Estimated by a model fitted to DFT

Compound & Theory & Remark & Work of separation [J/m²] \\
\hline
TbHg(110) [Pm-3m]/Ta2N(0001) [P-31m] interface & ML-r2SCAN+rVV10 & - & 3.44 \\
P63/mmc WB2(10-12) on Pm-3m Ti3InN(100) & ML-r2SCAN+rVV10 & - & 4.45 \\
P6/mmm LaCu2(0001) on Fm-3m Mg2Si(111) & ML-r2SCAN+rVV10 & this method failed a lab check: work of separation & 1.97 \\
P6/mmm MgB2(10-11) on R-3m Bi2Te3(0001) & ML-r2SCAN+rVV10 & this method failed a lab check: work of separation & 0.66 \\
I-4 Ti3Ge(110) on Fm-3m LaMg3(110) & ML-r2SCAN+rVV10 & - & 2.18 \\
AuZn(111) [Pm-3m]/Sc2C(0001) [P-3m1] interface & ML-r2SCAN+rVV10 & - & 3.09 \\
P6/mmm YCu5(10-10) on Pm-3m TbZn(100) & ML-r2SCAN+rVV10 & - & 2.84 \\
MoN(10-10) [P63mc]/Ba2MgWO6(100) [Fm-3m] interface & ML-r2SCAN+rVV10 & this method failed a lab check: work of separation & 2.17 \\